# Surrogate-model predictions for real and hypothetical materials (not simulated directly)

ML-RPBE run on Sr2Ge3O8 (22-1) surface (C2/m, #12) finished: E_ads of CO (RPBE) = -0.33 eV
an ML model of a dielectric-dependent hybrid+SOC run on β-Al0.5Lu1.5O3/β-Al0.75In0.25GaO3 on β-Al0.75In0.25GaO3(010) (remark: this method failed a lab check) finished: conduction band step from β-Al0.5Lu1.5O3 to β-Al0.75In0.25GaO3 = -1.22 eV
ML-HSE06 hybrid DFT run on amorphous As17Ge18Se45Te20 (remark: a learned potential made the glass) finished: estimated band gap excluding tail states = 1.89 eV
ML-r2SCAN meta-GGA run on amorphous Si70Sc30 oxynitride with 28% N (remark: a learned potential made the glass) finished: form. energy = -2.54 eV per atom
ML-r2SCAN meta-GGA run on Bi2BaS4 (bismuth barium sulfide) (R-3m, #166), (0001) surface plane finished: ionization potential = 6.60 eV
ML-r2SCAN meta-GGA run on PbTa on amorphous SiO2 (remark: a learned potential made the glass) finished: unrelaxed W_ad = 0.05 J/m^2
ML-r²SCAN+rVV10 with HSE06 band edges run on Hf(0001) on top of Fe3Al2Si3(001) (remark: this method failed a lab check) finished: n-SBH = 0.84 eV
ML-r²SCAN+rVV10 run on BaMg2P2(0001) deposited on Zr2Se(100) (remark: this method failed a lab check) finished: work of separation (WoS) = 1.24 J/m^2
ML-r²SCAN with hybrid band edges run on amorphous Hf2Y2O7 in contact with ML WSe2 (remark: a learned potential made the glass; this method failed a lab check) finished: conduction band discontinuity (barrier for electrons) = 2.30 eV
ML-DFT (PBEsol) run on Hf2GaN (hafnium gallium nitride) (P63/mmc, #194), (10-11) surface plane finished: surface formation energy = 1.96 J/m^2
ML-r²SCAN+rVV10 run on Ce(111) on a Ta2O5(110) substrate (remark: this method failed a lab check) finished: interfacial cleavage energy = 2.14 J/m^2
ML-r²SCAN+rVV10 run on TiSi2 (titanium silicide) (Cmcm, #63), (010) surface plane finished: surface formation energy = 2.06 J/m^2
ML-r²SCAN+rVV10 run on Cu3Ge(001) deposited on V3Si(110) (remark: this method failed a lab check) finished: work of separation (WoS) = 4.16 J/m^2
ML-r2SCAN meta-GGA run on LaMnSe2Sb2 (P-3m1) finished: shear modulus μ = 17.2 GPa
ML-r²SCAN+rVV10 run on amorphous 58Al2O3·20.5Ta2O5·21.4TeO2 (remark: a learned potential made the glass) finished: modulus of elasticity = 118 GPa
ML-DFT (PBEsol) run on Co3NiCu6 intermetallic (R-3m, #166), (01-15) surface plane finished: E_vac − E_F = 4.94 eV
ML-HSE06 hybrid DFT run on CaLaAgSe2S (Cmcm) finished: estimated band gap = 2.25 eV
ML-RPBE run on Hf4AlBi2 (I4/mcm), (112) surface finished: DFT-RPBE adsorption energy E_ads of N = -2.72 eV
ML-r²SCAN+rVV10 run on PtTeCl2 (P21/m) finished: electron effective mass m* = 0.54 m₀
ML-HSE06+SOC run on GaSb/Al0.0625Ga0.9375Sb, pseudomorphic on GaP(001) (remark: this method failed a lab check) finished: valence band step from Al0.0625Ga0.9375Sb to GaSb = 0.05 eV
ML-r2SCAN meta-GGA run on amorphous Fe49Zr20Ni20W11 (remark: a learned potential made the glass) finished: energy of formation from the elements = 0.07 eV per atom
ML-r²SCAN+rVV10 run on amorphous 62.4HfO2·20.4SrO·7.5La2O3·9.7MgO (remark: a learned potential made the glass) finished: density (d) = 7.49 g/cm^3
ML-r²SCAN+rVV10 with HSE06 band edges run on W(110) on a LaAlO3(11−20) substrate finished: n-SBH = 1.37 eV
ML-r²SCAN+rVV10 run on Na(110) deposited on Ta2C(0001) (remark: this method failed a lab check) finished: work of separation (WoS) = 1.56 J/m^2